Rough figures, taken from calculations and perturbed at random

Compound	Symmetry	System	Method	Remark	Result
MgO	Fm-3m	V_Mg defect as a nearest neighbour of an empty Mg lattice site	approximate HSE06	v_Mg–v_Mg(0) can rearrange into a lower defect; the host may rearrange around v_Mg–v_Mg(0)	transition level above valence band (0/-2) 1.12 eV
monoclinic HfO2	P21/c	Sc on the Hf sublattice immediately neighbouring the S-on-O substitution	approximate HSE06	the host may rearrange around S_O–Sc_Hf(+7); S_O–Sc_Hf(+7) may not be converged; S_O(+8) may not be converged; a level of S_O–Sc_Hf may be missing	binding energy (attraction positive) for S_O(+8) + Sc_Hf(-1) → S_O–Sc_Hf(+7) 2.26 eV